Estimates from a network trained on simulations for real and hypothetical materials:

Task: estimate the ML-r2SCAN+rVV10 shifted to the HSE06 gap result for RbSbTe2PS2 in P-1.
Answer: 589 nm absorption coefficient due to k-conserving transitions 3.9 per μm

Q: What does ML-r2SCAN shifted to the HSE06 gap give for CsSbO3 in R-3, #148?
A: The 589 nm absorption coefficient due to k-conserving transitions is 0.0 per μm.

Task: estimate the ML-r2SCAN+rVV10 shifted to the HSE06 gap result for SrBaTe2 in R-3m, #166.
Answer: 589 nm absorption coefficient due to k-conserving transitions 0.0 per μm

Task: estimate the ML-r2SCAN shifted to the HSE06 gap result for BaCaSiO4 in P21/m.
Answer: 589 nm absorption coefficient due to k-conserving transitions 0.0 per μm

Q: What does ML-r2SCAN shifted to the HSE06 gap give for C9H16BNS in Cc?
A: The 589 nm absorption coefficient due to k-conserving transitions is 0.0 per μm.

Task: estimate the ML-r2SCAN+rVV10 shifted to the HSE06 gap result for La3MnGaSe7 in P-1, #2.
Answer: 589 nm absorption coefficient due to k-conserving transitions 0.0 per μm

Task: estimate the ML-r2SCAN shifted to the HSE06 gap result for Sn3TiO8 in P-1, #2.
Answer: 589 nm absorption coefficient due to k-conserving transitions 0.0 per μm

Q: What does ML-r2SCAN+rVV10 shifted to the HSE06 gap give for C7H6NKO3Cr2 in P212121?
A: The 589 nm absorption coefficient due to k-conserving transitions is 0.0 per μm.

Q: What does ML-r2SCAN shifted to the HSE06 gap give for AgLi5Cl6 in C2/m, #12?
A: The 589 nm absorption coefficient due to k-conserving transitions is 0.0 per μm.

Q: What does ML-r2SCAN shifted to the HSE06 gap give for AcY3Pu2Pa2N12 in P1, #1?
A: The 589 nm absorption coefficient due to k-conserving transitions is 7.8 per μm.

Q: What does ML-r2SCAN+rVV10 shifted to the HSE06 gap give for AgSe3I in Pmna, #53?
A: The 589 nm absorption coefficient due to k-conserving transitions is 0.0 per μm.

Q: What does ML-r2SCAN shifted to the HSE06 gap give for Sr2AsMnO6 in P-1, #2?
A: The 589 nm absorption coefficient due to k-conserving transitions is 0.0 per μm.

Task: estimate the ML-r2SCAN shifted to the HSE06 gap result for SrCaF4 in Cmcm, #63.
Answer: 589 nm absorption coefficient due to k-conserving transitions 0.0 per μm

Q: What does ML-r2SCAN shifted to the HSE06 gap give for disulfur dinitride in P2_1/c, #14?
A: The 589 nm absorption coefficient due to k-conserving transitions is 0.0 per μm.

Q: What does ML-r2SCAN shifted to the HSE06 gap give for NiMgO2 in P2_1/m, #11?
A: The 589 nm absorption coefficient due to k-conserving transitions is 0.0 per μm.

Q: What does ML-r2SCAN+rVV10 shifted to the HSE06 gap give for BiGaTe3 in Imm2?
A: The 589 nm absorption coefficient due to k-conserving transitions is 24.8 per μm.

Task: estimate the ML-r2SCAN+rVV10 shifted to the HSE06 gap result for C14H8Br2N4 in P21/c.
Answer: 589 nm absorption coefficient due to k-conserving transitions 0.0 per μm

Task: estimate the ML-r2SCAN shifted to the HSE06 gap result for Rb6ZnF8 in Fm-3m, #225.
Answer: 589 nm absorption coefficient due to k-conserving transitions 0.0 per μm

Task: estimate the ML-r2SCAN+U shifted to the HSE06 gap result for CrTiSbO6 in P4_2nm, #102.
Answer: 589 nm absorption coefficient due to k-conserving transitions 0.0 per μm

Task: estimate the ML-r2SCAN shifted to the HSE06 gap result for Ag2Si2O5 in Pbcm, #57.
Answer: 589 nm absorption coefficient due to k-conserving transitions 0.0 per μm

Task: estimate the ML-r2SCAN shifted to the HSE06 gap result for Zn2Y2Si4O13 in C2/c.
Answer: 589 nm absorption coefficient due to k-conserving transitions 0.0 per μm

Task: estimate the ML-r2SCAN shifted to the HSE06 gap result for LiPbP3O9 in P-1, #2.
Answer: 589 nm absorption coefficient due to k-conserving transitions 0.0 per μm

Q: What does ML-r2SCAN+U shifted to the HSE06 gap give for BaPd2O6 in Pmn2_1, #31?
A: The 589 nm absorption coefficient due to k-conserving transitions is 25.1 per μm.

Q: What does ML-r2SCAN+U shifted to the HSE06 gap give for Ag3GdF6 in P2_1/c, #14?
A: The 589 nm absorption coefficient due to k-conserving transitions is 0.0 per μm.